Estimates, from a fitted model

# ML-estimated index of refraction; ML-estimated Debye temperature θ_D [K]; ML-estimated enthalpy of formation from the elements [eV per atom]; ML-estimated volume modulus [gigapascals]; ML-estimated atomic volume [Å³]
Tl2PdCl6 is 2.2 135 -0.85 17.9 26.5
F6PtTl2 is 1.8 150 -1.77 26.7 16.40
SrMgTi2O6 is 2.3 590 -3.37 171 10.97
BaN2O7H2 is 1.6 257 -1.10 27.7 12.15
RbIBr2 is 1.8 108 -1.12 9.5 37.8
ZrSrSi3O9 (P-6c2) is 1.7 555 -3.35 115 13.58
Ca0.405Sr0.336Ba0.2331Mg0.0259F2 (Fm-3m) is 1.4 365 -4.20 65 15.66
Mo2FeGdRb2O10 is 1.9 288 -2.35 59 16.53